Surrogate-model predictions

| compound | method | remark | work of separation [J/m²] |
|---|---|---|---|
| magnesium(0001) coating on C49-structured zirconium disilicide (001) | ML-predicted r2SCAN+rVV10 | this method has passed no lab check, and failed one on pairs that react | 1.89 |
| orthorhombic diniobium carbide (201) on orthorhombic CaAg(010) | ML-predicted r2SCAN+rVV10 | - | 2.06 |
| F-43m GaAs(100) on I-4 Cu2ZnSnS4(100) | ML-predicted r2SCAN+rVV10 | - | 2.79 |
| orthorhombic Ge2ON2(110) on M'-type gadolinium tantalate (001) | ML-predicted r2SCAN+rVV10 | - | 2.06 |
| orthorhombic hafnium pentatelluride (010) on hexagonal YGa2(11-20) | ML-predicted r2SCAN+rVV10 | - | 1.06 |
| Pa-3 RuTe2(111) on P-3m1 CaMg2Bi2(0001) | ML-predicted r2SCAN+rVV10 | - | 1.06 |
| hexagonal chromium aluminum carbide (0001) on orthorhombic iron diphosphide (001) | ML-predicted r2SCAN+rVV10 | this method failed a lab check: work of separation | 4.81 |
| orthorhombic Y4C5(110) on chalcopyrite CuBS2(110) | ML-predicted r2SCAN+rVV10 | this method failed a lab check: work of separation | 1.56 |
| tetragonal diplatinum silicide (101) on hexagonal molybdenum ditelluride (0001) | ML-predicted r2SCAN+rVV10 | this method failed a lab check: work of separation | 0.87 |
| P4/mmm NbRu(101) on Fm-3m YH2(110) | ML-predicted r2SCAN+rVV10 | - | 2.32 |
| ζ-Fe2N-type ditungsten carbide (010) on B2 PrCd(110) | ML-predicted r2SCAN+rVV10 | - | 3.43 |
| cubic tantalum nitride (100) on orthorhombic SrSn(010) | ML-predicted r2SCAN+rVV10 | - | 0.84 |